These calculated values have been blurred a little, so none is exact

Calculations on a V_O vacancy beside germanium on the zirconium site in monoclinic ZrO2 with approximate HSE06 yield a binding energy (positive if they attract) (Ge_Zr(-2) + v_O(+2) → Ge_Zr–v_O(0)) of 2.07 eV. With approximate HSE06, we obtain for P on Si's site next to interstitial N in 4H-SiC (remark: N_i can rearrange into a lower defect) a neutral binding energy of 2.33 eV.